Neural-network predictions for materials that may not exist (not first-principles results):

| Crystal | Symmetry | Functional | Electronic density of states N(EF) with SO coupling [per eV per atom] |
|---|---|---|---|
| ScSn3Ge3Te2Ir2 | C2/m | ML-r2SCAN meta-GGA | 0.29 |